Estimates for ideal, clean interfaces

- Cu(001) on Si-ended CoSi(111) (FeSi structure): ML-estimated r2SCAN+rVV10 (remark: this method has passed no lab check, and failed one on pairs that react) ideal work of separation 3.31 J/m²
- Fm-3m GeTe(110) on F-43m ZnTe(110): ML-estimated r2SCAN+rVV10 ideal work of separation 0.64 J/m²
- Pm-3m NiAl(110) on P-6m2 InSe(0001): ML-estimated r2SCAN+rVV10 (remark: this method failed a lab check: work of separation) ideal work of separation 0.35 J/m²
- P-31m Ta2N(10-10) deposited on P63/mmc Ti2AlN(0001): ML-estimated r2SCAN+rVV10 ideal work of separation 4.5 J/m²
- P63/mmc Zr(10-10) deposited on Fm-3m YB12(110): ML-estimated r2SCAN+rVV10 ideal work of separation 5.18 J/m²
- Fm-3m Ni(110) on Fm-3m Cu(111): ML-estimated r2SCAN+rVV10 ideal work of separation 3.48 J/m²
- I41/amd Mo2N(001) deposited on Fdd2 Sr3P4(100): ML-estimated r2SCAN+rVV10 (remark: this method failed a lab check: work of separation) ideal work of separation 2.59 J/m²
- Pm-3m ThRh3(100) deposited on Pm-3m HoHg(100): ML-estimated r2SCAN+rVV10 ideal work of separation 4.29 J/m²
- I41/a HfGeO4(112) deposited on I-42d AgAlTe2(101): ML-estimated r2SCAN+rVV10 ideal work of separation 0.91 J/m²
- Fm-3m TiN(100) on Pnma TiB(001): ML-estimated r2SCAN+rVV10 ideal work of separation 4.24 J/m²
- Fddd TiSi2(111) deposited on Fd-3m LaPt2(111): ML-estimated r2SCAN+rVV10 ideal work of separation 2.93 J/m²
- P6322 Ni3N(10-11) deposited on R-3m RbYS2(10-14): ML-estimated r2SCAN+rVV10 (remark: this method failed a lab check: work of separation) ideal work of separation 1.34 J/m²